# Properties predicted by machine learning for real and hypothetical materials (not first-principles results)

formula  symmetry  case  method  E_surf [J m-2]
scandium zirconium nitride Sc5ZrN4  F222  (100) face  ML-r²SCAN+rVV10  1.51
Mg-V-Rh-Ir compound MgVRhIr  P4mm  (112) face  ML-DFT-r2SCAN  2.01
Rb4MgF6  R-3c  (10-11) surface  ML-r²SCAN+rVV10  0.48
La3InC  Pm-3m  (210) surface  ML-DFT-r2SCAN  0.89
BaSiAs2  I-42d  (114) surface  ML-r²SCAN+rVV10  0.77
strontium iron zirconium oxide Sr8FeZr7O24  P-1  (1-10) face  ML-DFT-r2SCAN  1.26
potassium sulfide K2S2  P-62m  (21-30) face  ML-r²SCAN+rVV10  0.39
chromium manganese arsenide CrMnAs2  P-3m1  (10-11) face  ML-DFT-r2SCAN  1.06
(10-11)-oriented Zr9Mn2CrCo3Pt12 surface  R-3m  -  ML-DFT-r2SCAN  2.02
(110)-oriented skutterudite RhAs3 surface  -  -  ML-DFT-r2SCAN  1.30
AlAs  P63/mmc  (0001) surface  ML-r²SCAN+rVV10  0.83
(10-17)-oriented NdBO3 surface  R-3c  -  ML-DFT-r2SCAN  0.92